The following values are all machine-learning estimates of the named functional's results, rather than calculations or measurements. Some random noise has been added.

The surrogate HSE06 data give the binding energy of the complex (neutral defects, positive = bound) for a Pd–N defect pair (Pd(i)–N(i)) in Si-I as 2.0 eV.
Entry for the Zr_i–V_P pair in ZB InP: surrogate HSE06 E_bind (neutral defects, isolated defects minus complex) = 1.4 eV.
This section concerns Ga-site Zr next to Ga-site Mg in AsGa, whose binding energy Eb (positive means attraction) for neutral pair from neutral constituents in surrogate HSE06 is 1.6 eV.
The surrogate HSE06 result for the association energy (neutral pair from neutral constituents, positive if bound) of Ni at an interstitial site neighboring a Re atom occupying a Ge lattice site in zincblende SiGe (F-43m, an ordered alloy) is about 1.6 eV.
At the surrogate HSE06 level, the interstitial binding energy (relative to the existing neutral cluster and a distant neutral interstitial, positive if bound) for the defect in Ge made by adding interstitial Al to a vacancy decorated with three Ga on adjacent substitutional sites is 4.3 eV.
